Values estimated by a neural network for known or invented materials (not simulated directly).

Q: What does ML-r2SCAN give for B4NSc4Se (P-31c)?
A: The ρ(300 K) is 32 micro-ohm cm.

Task: estimate the ML-PBEsol result for EuTl3 (Pm-3m).
Answer: ρ(300 K) 19 micro-ohm cm

Q: What does ML-r2SCAN give for Al2N3Nb5 (R-3m)?
A: The ρ(300 K) is 51 micro-ohm cm.

Task: estimate the ML-PBEsol result for Al2Pt15Y2 (R-3m).
Answer: ρ(300 K) 56 micro-ohm cm